rhombohedral Pd$_4$Cu$_2$Fe$_6$In$_3$Al$_9$ in R3 by ML-r2SCAN => predicted band gap 0.00 eV
amorphous SiO$_2$/HfO$_2$ with a mixed-oxide dipole layer (50% In, 50% Po) by ML-r2SCAN (remark: a learned potential made the glass; this method failed a lab check; the HfO2 is largely crystalline) => threshold voltage shift -0.579 V
Na3NbSe4 in P1 by ML-HSEsol (remark: without LO-TO splitting) => highest-frequency Γ mode without LO–TO splitting 330 cm^-1
tetragonal Be$_4$Se$_2$SO in I-4 by ML-r2SCAN => predicted band gap 3.45 eV